Surrogate-model predictions for materials that may not exist

Calculations on tetragonal RhAg₄AlSc₁₀ (space group P4/mmm, No. 123) with ML-r2SCAN yield an unscreened plasma frequency of 2.28 eV.
Calculations on a-TaYO₄ on SiGe with ML-r2SCAN with hybrid band edges (remark: a learned potential made the glass; this method failed a lab check) yield a conduction band offset ΔEc (positive if lower in SiGe) of 1.58 eV.
With ML-r2SCAN+rVV10, we obtain for ML MoSi₂N₄ on an Al(110) electrode an unrelaxed work of separation W_sep of 0.28 J/m².
Calculations on amorphous Ta₂₆Al₆.₅O₅₂.₆N₁₄.₈ with ML-r2SCAN (remark: a learned potential made the glass) yield a static relative permittivity εr of 19.0.
With ML-r2SCAN with HSE06 band edges, we obtain for a niobium atom occupying a tantalum lattice site in tri-alpha-PbO2-type zinc tantalate (at the chemical potential limit most favorable to the defect) (remark: further charges may be stable) a formation energy (EF = Eg/2) of 0.46 eV.
With an ML model of the study of adsorption in HSE06+D4 (starting from r2SCAN's structures), we obtain for monoclinic CoFe₃Mn₃P₄O₁₈ (311̄) (space group Cm, No. 8) an energy of adsorption of OH from the D4-corrected HSE06 hybrid functional of -0.05 eV.
With ML-r2SCAN, we obtain for amorphous titanium-nickel-tantalum-phosphorus (38 at.% Ti, 20 at.% Ni, 13 at.% Ta and 29 at.% P) (remark: a learned potential made the glass) a formation energy per atom (E_form) of -0.75 eV per atom.
With ML-r2SCAN+rVV10, we obtain for Ag(001) deposited on Ga₂O₃(100) (β-gallia structure) (remark: this method failed a lab check) an ideal work of separation (W_sep) of 0.70 J/m².